Estimated by a model fitted to DFT

monoclinic HfO2, Te on O's site next to Zr on Hf's site | surrogate HSE06 | energy lowering upon pairing, Te_O(-1) + Zr_Hf(0) → Te_O–Zr_Hf(-1) 0.44 eV
zinc-blende ZnS, Se_S substitutional defect paired with the C_Zn substitutional defect at nearest-neighbour distance | ML-predicted HSE06 | binding energy of the +2 complex 0.39 eV
ZnO (P63mc), +4 state of Ti_int, wurtzite | estimated HSE06 | diffusion barrier 1.45 eV
ZrO2 (P21/c), Mo interstitial in charge state +3, monoclinic | estimated r2SCAN | migration barrier 2.51 eV
Hf0.5Zr0.5O2 in hafnia's polar orthorhombic form, with Hf and Zr in alternate (001) planes, Na substituting for Hf and the F_i defect side by side | ML-predicted HSE06 (remark: shallow levels aren't counted) | location of ε(-2/-4) above the valence band edge 2.13 eV
HfSiO4, mobile interstitial Mo, q = +3, zircon-type | ML-predicted r2SCAN | kinetic barrier to long-range diffusion 1.06 eV
alpha-Al2O3, Lu_Al substitution paired with a Sc_Al substitution | ML-HSE06 (remark: shallow levels aren't counted) | 0/-2 ionization level above the VBM 7.58 eV
hexagonal La2O3 (P-3m1), Ge on La's site next to Lu on La's site | surrogate HSE06 (remark: shallow levels aren't counted) | +1/-1 ionization level above the VBM 3.44 eV
wurtzite GaN, 1NN complex of Se occupying one N site with O at a site normally held by N | surrogate HSE06 | equilibrium binding energy at the valence band's top -0.39 eV
2H-WS2 (P63/mmc), In on the W site beside As replacing a S atom | surrogate HSE06 | binding energy (positive if they attract) (As_S(0) + In_W(-1) → As_S–In_W(-1)) 0.14 eV
4H-SiC, Bi on Si's site next to Si on C's site | estimated HSE06 | binding energy in the neutral charge state 0.38 eV
ZB GaAs, complex of sulfur at an arsenic site and a Be_i interstitial | ML-estimated HSE06 (remark: shallow levels aren't counted) | transition level above valence band (+3/+1) 0.4 eV
bulk hexagonal BN, nearest-neighbor pair of a vacancy on the N site and Y substituting for B | ML-predicted HSE06 | binding energy (positive if they attract) (Y_B(0) + v_N(-1) → Y_B–v_N(-1)) 4.15 eV
bulk 2H-WSe2, 1NN complex of one Sc atom in place of a host W atom with substitutional Sb on the W site | ML-estimated HSE06 | neutral binding energy 0.64 eV
rock-salt MgO, Ag-on-Mg substitution adjacent to Y on the Mg sublattice | ML-predicted HSE06 | complex binding energy for total charge +1 0.1 eV
cubic Y2O3 (Ia-3), one F atom in place of a host O atom as a nearest neighbour of an interstitial Cl atom | estimated HSE06 (remark: shallow levels aren't counted) | ε(+1/0) − E_V 2.09 eV
β-Ga2O3 (C2/m), F_i-O_i complex | surrogate HSE06 | complex binding energy for total charge -3 0.05 eV
bcc Mo, vacancy-assisted Nb on Mo sites (with V_Mo) | ML-estimated r2SCAN | migration barrier 1.5 eV
germanium, Mg occupying one Ge site adjacent to a single N interstitial | ML-HSE06 | neutral-state association energy 1.54 eV
diamond cubic Si (Fd-3m), N on the Si sublattice and Pd on the Si sublattice side by side | estimated HSE06 (remark: shallow levels aren't counted) | transition level below conduction band (+1/0) 0.72 eV
α-quartz SiO2, complex of F substituting for O and Zn substituting for Si | estimated HSE06 | energy lowering upon pairing, F_O(+1) + Zn_Si(0) → F_O–Zn_Si(+1) 1.64 eV
crystalline InGaZnO4, with Ga and Zn ordered in rows, Y_In substitution beside substitutional aluminum on the indium sublattice | surrogate HSE06 (remark: shallow levels aren't counted) | +1/0 ionization level above the VBM 0.17 eV
bixbyite In2O3 (Ia-3), Be_In-Cu_i complex | ML-estimated HSE06 | binding energy with pair and constituents neutral 2.76 eV
Sc2O3 (Ia-3), vacancy-mediated I diffusion, bixbyite, on O's site, paired with a vacancy of O, charge +3 | estimated r2SCAN | migration barrier 2.28 eV
β-Si3N4, complex of Sn substituting for Si and interstitial Li | ML-predicted HSE06 (remark: shallow levels aren't counted) | (+1/-1) level measured from the valence band maximum 3.36 eV
zinc-blende InP, Cl on P's site next to S on P's site | ML-predicted HSE06 | energy released by the reaction Cl_P(+2) + S_P(+1) → Cl_P–S_P(+3) -0.51 eV
ZnTe (F-43m), Br(i) carrying total charge +1, zinc-blende | estimated r2SCAN | migration enthalpy 0.67 eV